Estimated by a model fitted to DFT

ML-estimated DFT-HSE06 run on diamond cubic elemental silicon, pair made of lithium in an interstitial position and hydrogen in an interstitial position (Liᵢ–Hᵢ) finished: association energy for n-type limit, EF = Ec (positive means attraction) = 1.09 eV
estimated DFT-HSE06 run on indium gallium zinc oxide (space group P2/m), pair made of tin incorporated on the indium sublattice and niobium incorporated on the zinc sublattice (SnIn–NbZn), an ordered alloy finished: association energy for neutral pair from neutral constituents (positive means attraction) = -0.28 eV